A fitted model's guesses for materials that may not exist (not simulated directly).

crystal  symmetry  system  functional  remark  result
Na6Ta2Sn4O15  Cmcm, No. 63  point defect H(i)  ML-DD-RSH-CAM  further charges may be stable  E(0/−1) - E_VBM 3.1 eV
Rb2O2  P-62m, No. 189  -  ML-r²SCAN+rVV10  -  m_h* 5 m0
AgNb2Se4S2  C2/m, No. 12  -  ML-r²SCAN+rVV10  -  estimated band gap 0.0 eV
Zn9In6CoCu3Ir  P63/mmc, No. 194  -  ML-r2SCAN  -  estimated band gap 0.0 eV
Li2Ce3Mg2FeO10  C2, No. 5  -  ML-HSE06, on the structure from r²SCAN+U  -  high-frequency relative permittivity 4.6
Hf2Zr12HN14  Cmme, No. 67  neutral point defect V(N), in the nitrogen-rich limit  ML-r2SCAN  -  formation energy E_f 2.2 eV
BaCa9Ag2Sb2Te8  P1  -  ML-r²SCAN+rVV10  without LO-TO splitting  ω_max(Γ) 202 cm-1
Li2FeO4  Fd-3m, No. 227  -  ML-r²SCAN+rVV10  -  estimated band gap 1.2 eV
tetragonal Nb5Se4 (100) grown on cubic TiN (100)  -  -  ML-r²SCAN+rVV10  this method failed a lab check  interfacial work of separation 0.6 J m-2
KPN2  I-42d, No. 122  -  ML-r2SCAN  -  m_h* 1.4 m0
MnBeGe2As4  I-4, No. 82  -  ML-G0W0 with spin-orbit coupling  -  estimated band gap 1.1 eV
La5CoSi2  Pbam, No. 55  -  ML-PBEsol  -  rigidity modulus 24 GPa